Output of a DFT surrogate (not first-principles results):

Task: estimate the ML-DFT-r2SCAN result for RbPr(SO4)2 [P-1].
Answer: zero-point vibrational energy 87 meV per atom